ML-r2SCAN+rVV10 predicts that a Na(110)/thortveitite-type Sc2Si2O7(111) stack has an interlayer distance at the interface of 1.77 Å.
ML-r2SCAN+rVV10 predicts that a Ga(010)/β-YF3-type YF3(010) stack has an interlayer distance at the interface of 2.62 Å.